ML-DFT (r2SCAN) gives Fe4Al3CaO12 (Pm) a G of 104 GPa.
ML-hybrid DFT (HSE06) predicts that CaMgCo4O8 (R3) has a predicted E_g of 3.49 eV.
ML-DFT (r2SCAN) gives K solute in Co at 750 K a free energy change per solute atom on segregation from the bulk to grain boundaries of -1.86 eV.
ML-hybrid DFT (HSE06) gives amorphous Sb34S14Se52 (remark: a learned potential made the glass) a predicted electronic gap not counting tail states of 1.78 eV.
ML-HSE06 + SOC predicts that In0.125Ga0.875As0.6875P0.3125/Si0.5Ge0.5 on Si0.75Ge0.25(001) (remark: this method failed a lab check) has an E_c(Si0.5Ge0.5) - E_c(In0.125Ga0.875As0.6875P0.3125) of -0.16 eV.
ML-DFT (r2SCAN) predicts that Ca7Mg6In4Cu9Ge2Rh (P4mm) has a plasma energy ħω_p of 4.41 eV.
ML-r²SCAN+D4 predicts that Ce4La2O11 (Ima2) (temperature: 300) has an average lattice thermal conductivity κ_L at 300 K without isotope scattering (Boltzmann transport equation, r2SCAN) of 3.7 W m⁻¹ K⁻¹.
ML-r²SCAN+rVV10 predicts that the (102) surface plane of TiCdAg2Se4 (I-42m) (from the bulk band edges) has an ionization energy of 5.85 eV.